Estimates for ideal, clean interfaces

Calculations on Fd-3m LiGa(111) on Fddd TiSi2(010) with estimated r2SCAN+rVV10 yield a work of separation of 1.4 J/m².
Calculations on a film of MoS2(0001) (P63/mmc) on Si(110) (Fd-3m) with estimated r2SCAN+rVV10 yield a work of separation of 0.4 J/m².
Calculations on Os(0001) on ZnTiO3(10−14) (ilmenite structure) with estimated r2SCAN+rVV10 (remark: this method failed a lab check: a work of adhesion's change between two substrates) yield a work of separation of 1.8 J/m².
Calculations on a film of BaS3(100) (P-421m) on MgO2H2(0001) (P-3m1) with estimated r2SCAN+rVV10 yield a work of separation of 0.2 J/m².
Calculations on Au(001) on YPO4(100) (zircon structure) with estimated r2SCAN+rVV10 (remark: this method failed a lab check: a work of adhesion's change between two substrates) yield a work of separation of 0.7 J/m².
With estimated r2SCAN+rVV10, we obtain for a film of SrMg(111) (Pm-3m) on PaN(111) (Fm-3m) a work of separation of 1.9 J/m².
Calculations on a film of Hf3Ge2(110) (P4/mbm) on KCl(110) (Fm-3m) with estimated r2SCAN+rVV10 (remark: this method failed a lab check: work of separation) yield a work of separation of 0.6 J/m².
Calculations on a film of NbPd3(001) (I4/mmm) on SrBi2Ta2O9(100) (Cmc21) with estimated r2SCAN+rVV10 (remark: this method failed a lab check: work of separation) yield a work of separation of 3.2 J/m².
With estimated r2SCAN+rVV10, we obtain for a film of YZn(111) (Pm-3m) on Pt2B(10-10) (P63/mmc) a work of separation of 3.8 J/m².
With estimated r2SCAN+rVV10, we obtain for a film of PbTi3O7(001) (P21/m) on GaP(111)B (F-43m) a work of separation of 1.2 J/m².
Calculations on Fm-3m Na2Se(111) on P4/nmm LaOF(101) with estimated r2SCAN+rVV10 yield a work of separation of 0.4 J/m².
Calculations on Cmcm ScGe2(021) on P63/mmc Mg(0001) with estimated r2SCAN+rVV10 yield a work of separation of 1.7 J/m².
Calculations on Fm-3m Ir(110) on P21/c Ba2TiO4(10-1) with estimated r2SCAN+rVV10 (remark: this method failed a lab check: work of separation) yield a work of separation of 1.6 J/m².
Calculations on a film of ZrSiS(001) (P4/nmm) on Ca2GeO4(100) (Pnma) with estimated r2SCAN+rVV10 (remark: this method failed a lab check: work of separation) yield a work of separation of 0.4 J/m².
With estimated r2SCAN+rVV10, we obtain for a film of ZrSiS(001) (P4/nmm) on LuIr2(100) (Fd-3m) a work of separation of 2.2 J/m².
With estimated r2SCAN+rVV10, we obtain for 4H SiC(11-20) on R-3 ZnSnF6(01-12) a work of separation of 2.6 J/m².
With estimated r2SCAN+rVV10, we obtain for a film of SrPd5(10-10) (P6/mmm) on ZrNi3(10-10) (P63/mmc) a work of separation of 4.2 J/m².
Calculations on a film of NbPd3(101) (I4/mmm) on BAsO4(100) (I-4) with estimated r2SCAN+rVV10 (remark: this method failed a lab check: work of separation) yield a work of separation of 3.1 J/m².
Calculations on a Mg(0001)/C49-type TiSi2(001) stack with estimated r2SCAN+rVV10 (remark: this method has passed no lab check, and failed one on pairs that react) yield a work of separation of 1.8 J/m².
Calculations on Pnma IrSi(010) on P63/mmc AgAlO2(10-10) with estimated r2SCAN+rVV10 (remark: this method failed a lab check: work of separation) yield a work of separation of 2.6 J/m².
With estimated r2SCAN+rVV10, we obtain for a film of Ag3Sn(001) (Pmmn) on VIr3(100) (Pm-3m) a work of separation of 3.4 J/m².
Calculations on a film of YZn(111) (Pm-3m) on MoSe2(0001) (P63/mmc) with estimated r2SCAN+rVV10 (remark: this method failed a lab check: work of separation) yield a work of separation of 1.2 J/m².
With estimated r2SCAN+rVV10, we obtain for a film of Al(100) (Fm-3m) on SrWO4(112) (I41/a) (remark: this method failed a lab check: work of separation) a work of separation of 0.6 J/m².
With estimated r2SCAN+rVV10, we obtain for a film of Ru(10-10) (P63/mmc) on CaCd2As2(10-11) (P-3m1) (remark: this method failed a lab check: work of separation) a work of separation of 2.2 J/m².